amorphous Si79N16Na5 oxide | ML-r²SCAN with HSE06's shift (remark: a learned potential made the glass; this method failed a lab check) | estimated band gap energy by the Tauc method 6.21 eV
Tm(SeO3)F (space group Pnma), (101) surface, from the bulk band edges | ML-HSE06 (remark: 4f levels left out) | valence band maximum below the vacuum level 8.32 eV